Approximate values from a learned model for real and hypothetical materials (not simulated directly).

Crystal  Space group  Case  Method  Remark  Result
ZrW2 on Si(111), with interfacial Ga  -  -  ML-r2SCAN with HSE06 band edges  this method failed a lab check  electron barrier 0.4 eV
BaLa6SnMo7O  P4/mmm  -  ML-r2SCAN+rVV10  -  bulk modulus 69 GPa
Na2Mo2O7 (sodium dimolybdate)  P-1, triclinic  (010)-oriented surface, from the bulk band edges  ML-DFT (r2SCAN)  -  ionization potential 7.4 eV
TeS2 (tellurium disulfide)  P1, triclinic  -  ML-r2SCAN and r2SCAN+rVV10  -  static dielectric constant 11
NbSc2GdTb2O9  R3m, rhombohedral  -  ML-DFT (r2SCAN)  -  static dielectric constant 27
In–As–Te glass (18 at.% In, 20 at.% As and 62 at.% Te)  -  -  ML-r2SCAN with HSE06's shift  a learned potential made the glass; this method failed a lab check  predicted Tauc gap 0.8 eV
Be3Zn7Al4Se15  P1  neutral Be vacancy, Be-rich  ML-DFT (r2SCAN)  -  formation energy 1.1 eV
niobium tin antimonide Nb5SnSb2  I4/mcm, tetragonal  (101)-oriented surface  an ML model of the study of adsorption in HSE06+D4 (starting from r2SCAN's structures)  -  adsorption energy of N by HSE06+D4 -2.5 eV
Mg2Ca3SrB12O24  R-3, rhombohedral  (01-12)-oriented surface, from the bulk band edges  ML-DFT (r2SCAN)  -  ionization potential 7.3 eV
Li8Sr3K4Se3O18  C2/c, monoclinic  -  ML-hybrid DFT (HSE06)  -  predicted band gap 4.4 eV
thallium manganese fluoride Tl2Mn3F8  Cmmm, orthorhombic  -  ML-HSE06+D3  -  predicted band gap 4.2 eV
WSe2(0001) covered by TaS2(0001)  -  -  ML-r2SCAN+rVV10 with HSE06 band edges  this method failed a lab check  electron barrier 1.4 eV
NaCa3Si2N5  P-1  (010) surface  ML-DFT (r2SCAN)  -  surface energy 1.1 J/m²
YLaTeO6  P-31c, trigonal  -  ML-DFT (r2SCAN)  without LO-TO splitting  highest zone-center phonon frequency 704 cm⁻¹
iron nickel antimonide FeNiSb  Pnma, orthorhombic  interchange of one Fe atom and one Ni atom, charge: 0  ML-DFT (r2SCAN)  -  energy to exchange two nearby atoms 0.5 eV
Mg(10-10)–ML SnSe2 interface  -  -  ML-r2SCAN+rVV10  -  unrelaxed work of separation 5.9 J/m²